{"compound": "Be11Ba4As4Cl16", "space_group": "C2/m", "method": "ML-r2SCAN+rVV10", "hole effective mass m_p* [m0]": 1.20}